Estimates, from a fitted model

# ML-estimated lattice constant a [ångströms]; ML-estimated Vickers hardness H_V [HV]; ML-estimated energy of formation [eV/at.]
GaRbSe<sub>2</sub> [R-3m] 9.28 120 -1.12
CsPb<sub>2</sub>F<sub>0.43</sub>Br<sub>4.57</sub> [I4/mcm] 9.45 42 -1.33
Zn<sub>0.422</sub>Dy<sub>0.0124</sub>Ga<sub>0.4006</sub>S [F-43m] 4.367 320 -0.98
Nb5Al3 [I4/mcm] 9.06 900 -0.30
CsLiVF6 [Fd-3m] 8.78 280 -3.17
PrRbO<sub>2</sub> [R-3m] 3.588 400 -2.85
ErRu3C (erbium ruthenium carbide) [Pm-3m, cubic] 4.033 680 -0.31
Co<sub>3</sub>CdC [Pm-3m] 3.761 738 0.09
LaNi<sub>2</sub>B<sub>2</sub>Ta [I4/mmm] 4.969 1200 -0.51
TaNb2As [Pm-3n] 5.811 900 -0.50
RhNi<sub>4</sub>Sm [P6/mmm] 4.840 507 -0.35
GaCr<sub>2</sub>Ba [R-3m] 4.633 330 -0.07
Mn<sub>10</sub>B<sub>3</sub>Rh [P6<sub>3</sub>/mmc] 7.34 1000 -0.24
CrNb<sub>4</sub>Ge<sub>3</sub> [I4/mcm] 7.73 900 -0.44
Rb4Nb8SiP4O34 [P-4m2] 8.08 670 -2.73
Tb2.76Y0.24Cd0.5SiS7 [P63] 10.19 460 -1.82